Surrogate-model predictions

P-6m2 WC(10-10) on Fm-3m TiC(100) | ML-estimated r2SCAN+rVV10 | ideal work of separation (W_sep): 3.15 J m-2
P-3m1 CaO2H2(0001) on Fddd Ag2SeO4(001) | ML-estimated r2SCAN+rVV10 | ideal work of separation (W_sep): 0.42 J m-2
Pm-3m VIr3(110) on R-3m NaInSe2(10-14) | ML-estimated r2SCAN+rVV10 (remark: this method failed a lab check: work of separation) | ideal work of separation (W_sep): 2.05 J m-2
Tl(0001) on MgTiO3(10−14) (ilmenite structure) | ML-estimated r2SCAN+rVV10 (remark: this method failed a lab check: a work of adhesion's change between two substrates) | separation work: 0.51 J m-2
film of W(110) (Im-3m) on orthorhombic CaCl2(010) | ML-estimated r2SCAN+rVV10 (remark: this method failed a lab check: work of separation) | ideal work of separation (W_sep): 0.66 J m-2
film of tetragonal AgAlTe2(110) on orthorhombic Rb2PtS2(001) | ML-estimated r2SCAN+rVV10 | ideal work of separation (W_sep): 0.3 J m-2
film of tetragonal Sn(100) on cubic ScNiSb(110) | ML-estimated r2SCAN+rVV10 (remark: this method failed a lab check: work of separation) | ideal work of separation (W_sep): 1.46 J m-2
film of rhombohedral Ba3P2O8(0001) on monoclinic Nb2O5(100) | ML-estimated r2SCAN+rVV10 | ideal work of separation (W_sep): 0.42 J m-2
film of monoclinic ZrO2(110) on tetragonal BaS3(100) | ML-estimated r2SCAN+rVV10 | ideal work of separation (W_sep): 0.61 J m-2
C2/m Hf2Te(100) on Cmcm CrB(111) | ML-estimated r2SCAN+rVV10 | ideal work of separation (W_sep): 2.72 J m-2
Pm-3m NbIr3(110) on Cmcm ScGe(111) | ML-estimated r2SCAN+rVV10 | ideal work of separation (W_sep): 4.14 J m-2
P-62m Pd2Si(0001) on Fm-3m Ni(111) | ML-estimated r2SCAN+rVV10 | ideal work of separation (W_sep): 3.76 J m-2
P6/mmm NdGa2(10-12) on P4/nmm NaMgAs(001) | ML-estimated r2SCAN+rVV10 (remark: this method failed a lab check: work of separation) | ideal work of separation (W_sep): 1.03 J m-2
YSi(010)–Rh(111) interface | ML-estimated r2SCAN+rVV10 (remark: this method has passed no lab check, and failed one on pairs that react) | separation work: 3.48 J m-2
P4/mmm Ba2Nb5O9(001) on Cmcm LaRh(111) | ML-estimated r2SCAN+rVV10 | ideal work of separation (W_sep): 2.09 J m-2
film of orthorhombic InS(101) on cubic Li2Te(111) | ML-estimated r2SCAN+rVV10 | ideal work of separation (W_sep): 0.55 J m-2
film of cubic NdS(100) on TaN(11-20) (P-6m2) | ML-estimated r2SCAN+rVV10 | ideal work of separation (W_sep): 2.08 J m-2
film of hexagonal AlTi4N3(0001) on cubic BeSe(100) | ML-estimated r2SCAN+rVV10 (remark: this method failed a lab check: work of separation) | ideal work of separation (W_sep): 2.15 J m-2
film of hexagonal V2GaC(0001) on tetragonal Nb5Si3(101) | ML-estimated r2SCAN+rVV10 | ideal work of separation (W_sep): 4.94 J m-2
film of hexagonal Hf(10-11) on orthorhombic LaScO3(100) | ML-estimated r2SCAN+rVV10 (remark: this method failed a lab check: work of separation) | ideal work of separation (W_sep): 2.06 J m-2
film of rhombohedral Ti8C5(01-12) on cubic Ta(110) | ML-estimated r2SCAN+rVV10 | ideal work of separation (W_sep): 4.01 J m-2
Pnma PdSi(111) on Pnnm Pd2B(110) | ML-estimated r2SCAN+rVV10 | ideal work of separation (W_sep): 2.59 J m-2
film of hexagonal Pt2B(0001) on orthorhombic Li3PO4(100) | ML-estimated r2SCAN+rVV10 (remark: this method failed a lab check: work of separation) | ideal work of separation (W_sep): 0.82 J m-2
film of rhombohedral ZnTiO3(0001) on hexagonal Li3As(10-10) | ML-estimated r2SCAN+rVV10 | ideal work of separation (W_sep): 1.43 J m-2
P4/mcc NbTe4(100) on Pm-3n Mo3Ge(110) | ML-estimated r2SCAN+rVV10 | ideal work of separation (W_sep): 2.62 J m-2
film of cubic ZrMo2(100) on cubic CdO(100) | ML-estimated r2SCAN+rVV10 (remark: this method failed a lab check: work of separation) | ideal work of separation (W_sep): 3.14 J m-2
film of cubic Nb(110) on cubic BeTe(111)A | ML-estimated r2SCAN+rVV10 (remark: this method failed a lab check: work of separation) | ideal work of separation (W_sep): 2.1 J m-2
film of cubic CdTe(111)A on rhombohedral MgB9N(0001) | ML-estimated r2SCAN+rVV10 | ideal work of separation (W_sep): 0.8 J m-2
film of orthorhombic TiSi(001) on orthorhombic Ba2ZnAs2(110) | ML-estimated r2SCAN+rVV10 (remark: this method failed a lab check: work of separation) | ideal work of separation (W_sep): 1.11 J m-2
film of tetragonal GeO2(110) on orthorhombic FeAs2(101) | ML-estimated r2SCAN+rVV10 | ideal work of separation (W_sep): 1.37 J m-2
film of rhombohedral PtCoO2(01-12) on orthorhombic PdSi(111) | ML-estimated r2SCAN+rVV10 | ideal work of separation (W_sep): 2.74 J m-2
P63/mmc Os(0001) on P42/mnm TiO2(101) | ML-estimated r2SCAN+rVV10 (remark: this method failed a lab check: work of separation) | ideal work of separation (W_sep): 1.96 J m-2